melt-quenched amorphous Ta0.49Zr0.47Bi0.04O2.225; ML-r2SCAN+rVV10 (remark: a learned potential made the glass); tensile modulus: 111 GPa
melt-quenched amorphous SiYBaMgOxNy (Si:Y:Ba:Mg = 52:18:17:13, O:N = 82:18); ML-r2SCAN+rVV10 (remark: a learned potential made the glass); tensile modulus: 87 GPa
amorphous Ge20Sn18Si8Te54; ML-r2SCAN+rVV10 (remark: a learned potential made the glass); tensile modulus: 24.9 GPa
melt-quenched amorphous Si0.5Y0.35Hf0.15O1.825; ML-r2SCAN+rVV10 (remark: a learned potential made the glass); tensile modulus: 94 GPa